# Output of a DFT surrogate for materials that may not exist

crystal  symmetry  functional  result
Pd₄PtSb₃Sr₂  P4̄m2, No. 115  ML-r2SCAN+rVV10  plasma frequency 4.1 eV
Al₃NbV  Cmcm, No. 63  ML-r2SCAN  plasma frequency 2.9 eV
IrNiPtTi  P6₃, No. 173  ML-r2SCAN  plasma frequency 3.4 eV
GaGe₁₆In₇Mg₁₂Ti₄  P4̄m2, No. 115  ML-r2SCAN  plasma frequency 2.4 eV
Y6Mn3Nb4Cd3Ru  Pmmm  ML-r2SCAN  plasma frequency 2.3 eV
Y11Ga6Sn6  Pma2  ML-r2SCAN  plasma frequency 2.2 eV
NbW2Au  P4/nmm  ML-r2SCAN  plasma frequency 4.4 eV
Co₅IrRu₃Sc₇Ta₂  P4̄m2, No. 115  ML-r2SCAN  plasma frequency 3.6 eV
La2MgMn7C2  Pm  ML-r2SCAN+rVV10  plasma frequency 1.4 eV
MgNTi₃  Pmmm, No. 47  ML-r2SCAN  plasma frequency 2.6 eV
Co₃HfMgNi₄S₁₆  Imma, No. 74  ML-r2SCAN  plasma frequency 1.4 eV
Ca3Mg18Zn2P  P-3  ML-r2SCAN  plasma frequency 3.8 eV
Ag2Au4In3  C2/m  ML-r2SCAN  plasma frequency 6.6 eV
Cu₃Ga₂SnSr₅  P6̄m2, No. 187  ML-r2SCAN  plasma frequency 2.8 eV
SrEu2Zr2F15  P-3  ML-r2SCAN  plasma frequency 0.3 eV
Nb4N3  I4/mmm  ML-r2SCAN  plasma frequency 5.5 eV
Cu₆Ni₄Pt₉Re₂Zr₃  P4/mmm, No. 123  ML-r2SCAN  plasma frequency 3.1 eV
Ag₁₂BaMg₄Pt₃Y₁₆  I4mm, No. 107  ML-r2SCAN  plasma frequency 2.9 eV
Ta3MoCr8  P3m1  ML-r2SCAN  plasma frequency 2.8 eV
Gd5Pb3  P63/mcm  ML-r2SCAN, from the Fermi surface  mean plasma frequency 1.5 eV
Ti6CuZn  Pm-3  ML-r2SCAN  plasma frequency 2.6 eV
S₃Sb₂Sc₂Te  Pmm2, No. 25  ML-r2SCAN+rVV10  plasma frequency 3.4 eV
Co₂In₂Mg₂Mn  I4/mmm, No. 139  ML-r2SCAN+rVV10, from the Fermi surface  mean plasma frequency 3.7 eV
CaLi₂Si  Pmmn, No. 59  ML-r2SCAN, from the Fermi surface  mean plasma frequency 0.8 eV
BaH₂Ir₂  Fddd, No. 70  ML-r2SCAN  plasma frequency 2.1 eV
Cr₂IrTi  Cmmm, No. 65  ML-r2SCAN  plasma frequency 3.7 eV
Ge₂Mn₂Sc  I4/mmm, No. 139  ML-r2SCAN  plasma frequency 2.5 eV
La₆Sm₃Te₂  P6̄2c, No. 190  ML-r2SCAN  plasma frequency 1.7 eV
Ba6Sr5LiZn6Ga4  Imm2  ML-r2SCAN  plasma frequency 1.8 eV
AsMn₅  Cmmm, No. 65  ML-r2SCAN  plasma frequency 3.5 eV
ScV5W6  Pm  ML-r2SCAN  plasma frequency 4.5 eV
Bi₃Sc₃Si₄  Pmm2, No. 25  ML-r2SCAN+rVV10  plasma frequency 3.9 eV